Note: every value here is a machine-learned estimate of the named method's result; none was calculated or measured. Some random noise has been added.

For the nearest-neighbour pair of one Al atom in an interstitial position and an interstitial Ni atom in Ge (Fd-3m), the ML-predicted HSE06 pairing energy (isolated neutral defects minus neutral pair, positive if bound) is 0.9 eV.
Density functional theory with ML-predicted HSE06 puts the total binding energy (neutral cluster relative to all its separate neutral parts, positive if bound) for a vacancy decorated with one Al and one P on adjacent substitutional sites in silicon at 3.17 eV.
If ML-predicted HSE06 is used for the nearest-neighbour configuration of a single Se atom replacing Ge and Sc at a site normally held by Ge in SiGe, ordered as zinc blende (the real alloy is random), the resulting pair stabilization energy (energy saved by combining two neutral defects into a neutral complex) is about 1.1 eV.
Entry for the nearest-neighbour pair of the Pt_Ge substitutional defect and a single Ta interstitial in SiGe: ML-predicted HSE06 pair binding energy (neutral charge states, negative if unbound) = 2.3 eV.
Within ML-predicted HSE06, the cumulative binding energy for a vacancy with two Ga and one Te on neighbouring lattice sites in germanium (remark: all defects neutral) comes to 3.36 eV.
Within the ML-predicted HSE06 approximation, the pair binding strength (energy by which the neutral pair lies below its separate neutral constituents) for a pair of adjacent defects in silicon comprising the Fe interstitial and the C_Si substitutional defect takes the value 0.6 eV.
For the neutral-pair binding energy (positive when the pair is more stable than its separate neutral parts) of Ag on the Ge sublattice with substitutional B on the Ge site as its nearest neighbour in germanium, ML-predicted HSE06 yields 0.2 eV.
Question: For interstitial Ag attached to a cluster of one Se substituted next to a vacancy in silicon (remark: all defects neutral), what is the binding energy of the added interstitial in ML-predicted HSE06? Answer: about 4.1 eV.
Density functional theory with ML-predicted HSE06 puts the defect-pair binding energy for silicon containing substitutional C and substitutional Al as nearest neighbours (remark: all defects neutral) at 0.5 eV.
Going by ML-predicted HSE06, the defect-pair binding energy (all species neutral, positive for attraction) for the 1NN complex of a single B interstitial with substitutional Al on the Si site in silicon should be about 2.32 eV.
Note that the ML-predicted HSE06 neutral-state binding energy for an interstitial Sc atom next to a single Zn interstitial in SiGe is 1.4 eV.
For the pair stabilization energy (energy saved by combining two neutral defects into a neutral complex) for the H_i defect paired with a single Mn atom replacing Ge at nearest-neighbour distance in SiGe, ordered as zinc blende (the real alloy is random), the ML-predicted HSE06 value is 2.57 eV.
The ML-predicted HSE06 value of the interstitial binding energy (relative to the existing neutral cluster and a distant neutral interstitial, positive if bound) for a dopant-vacancy complex of composition Al4V in Ge after capturing interstitial Nb is 2.4 eV.
ML-predicted HSE06 puts the defect-defect binding energy for the 1NN complex of a single Mn interstitial with Ca at a site normally held by Si in SiGe, ordered as zinc blende (the real alloy is random) (remark: all defects neutral) at 2.2 eV.
For the interstitial binding energy (relative to the existing neutral cluster and a distant neutral interstitial, positive if bound) for the defect in Ge made by adding the Zn_i defect to the As3V cluster, the ML-predicted HSE06 value is about 4.2 eV.
Estimated binding energy of the added interstitial for interstitial Cr held at a monovacancy with three Te substituted in its first shell in silicon (remark: all defects neutral) (ML-predicted HSE06): about 1.55 eV.
